Machine-learning estimates, not calculations

According to ML-estimated r2SCAN+rVV10, InTe(100) [Fm-3m] on a ZnGa2Te4(001) [I-4] substrate (remark: this method failed a lab check: work of separation) has an ideal work of separation (W_sep) of 0.68 J/m2. According to ML-estimated r2SCAN+rVV10, MnPd(001) [P4/mmm] on a Sr3Sn2O7(100) [Cmcm] substrate (remark: this method failed a lab check: work of separation) has an ideal work of separation (W_sep) of 1.33 J/m2. At the ML-estimated r2SCAN+rVV10 level, Pm-3m Pd3Sn(110) on Pm-3m Ca3SnO(110) (remark: this method failed a lab check: work of separation) shows an ideal work of separation (W_sep) of 2.2 J/m2. According to ML-estimated r2SCAN+rVV10, Pt(001) on Y-ended YB2(11−21) (aluminium diboride structure) (remark: this method has passed no lab check, and failed one on pairs that react) has a separation work of 4.15 J/m2. According to ML-estimated r2SCAN+rVV10, Ti2C(110) [Fd-3m] on a Ti3AlN(110) [Pm-3m] substrate has an ideal work of separation (W_sep) of 4.81 J/m2. At the ML-estimated r2SCAN+rVV10 level, Ti(0001) [P6_3/mmc] on a BaGeF6(11-20) [R-3m] substrate (remark: this method failed a lab check: work of separation) shows an ideal work of separation (W_sep) of 1.54 J/m2. According to ML-estimated r2SCAN+rVV10, TaP(101) [I4_1md] on a Cs2TeBr6(111) [Fm-3m] substrate (remark: this method failed a lab check: work of separation) has an ideal work of separation (W_sep) of 0.75 J/m2. At the ML-estimated r2SCAN+rVV10 level, P4/mmm MnPt(110) on Cmce Ga(100) shows an ideal work of separation (W_sep) of 2.94 J/m2. At the ML-estimated r2SCAN+rVV10 level, HfH2(101) [I4/mmm] on a BaWO4(101) [I4_1/a] substrate (remark: this method failed a lab check: work of separation) shows an ideal work of separation (W_sep) of 0.68 J/m2. According to ML-estimated r2SCAN+rVV10, Pm-3m PrMg(110) on R-3m Bi(01-12) has an ideal work of separation (W_sep) of 1.56 J/m2. According to ML-estimated r2SCAN+rVV10, Cmc21 WP2(021) on I4/mcm CuAl2(211) has an ideal work of separation (W_sep) of 2.01 J/m2. According to ML-estimated r2SCAN+rVV10, TiSe2(0001) [P-3m1] on a TaMoN(001) [P4/nmm] substrate has an ideal work of separation (W_sep) of 1.39 J/m2.